Surrogate-model predictions

Compound & System & Theory & Remark & Transition level above valence band (+1/0) [eV] \\
\hline
4H-SiC & O–Cd complex (O_C–Cd_Si) & ML-HSE06 & shallow levels aren't counted & 0.27 \\